Machine-learning estimates, not calculations

| crystal | method | work of separation W_sep [J/m^2] |
|---|---|---|
| PtAs2 (100)/LiRhO2 (10-14) junction | estimated r²SCAN+rVV10 | 1.77 |
| WSi2 (101)/Ta5B6 (010) junction | estimated r²SCAN+rVV10 | 4.31 |
| Pm-3m RuAl(110) on P63/mmc Cr2AlC(0001) | estimated r²SCAN+rVV10 | 5.54 |
| Cu2HgSiTe4 (001)/LiI (100) junction | estimated r²SCAN+rVV10 | 0.38 |